Approximate values from a learned model

Calculations on Si<sub>11</sub>H<sub>13</sub>N<sub>5</sub>O<sub>6</sub> (space group P-1, no. 2) with ML-r2SCAN+rVV10 shifted to the HSE06 gap yield a refractive index at 589 nm of 1.73.

With ML-r2SCAN+rVV10, we obtain for C<sub>10</sub>H<sub>12</sub>Br<sub>4</sub>F<sub>2</sub>FeS<sub>2</sub>O (space group P-1, no. 2) a magnetisation of 0.073 T.

With ML-DFT (r2SCAN), we obtain for TiV<sub>5</sub>H<sub>2</sub> (space group P-4m2, no. 115) a rms Fermi velocity of 2.47 ×10⁵ m/s.

Calculations on Ti4MnNb3 (space group P4/mmm) with ML-DFT (r2SCAN) yield a magnon bandwidth of 282 meV.

Calculations on NiNb3N4 (space group Immm) with ML-DFT (r2SCAN) yield a resistivity times mean free path along best axis of 8.7 ×10⁻¹⁶ Ω m².

Calculations on AgAlSnSe4 (space group I-4) with ML-DFT (r2SCAN) yield a cohesive energy with spin-orbit coupling of 3.35 eV/atom.

Calculations on Sr<sub>2</sub>GeSe<sub>3</sub>F<sub>2</sub> (space group Pnma, no. 62) with ML-DFT (r2SCAN) yield a volume of 22.4 Å³ per atom.

Calculations on Li<sub>3</sub>Mn<sub>3</sub>AlIrO<sub>12</sub> (space group P2<sub>1</sub>/c, no. 14) with ML-r2SCAN+U yield a density of 5.41 g/cm³.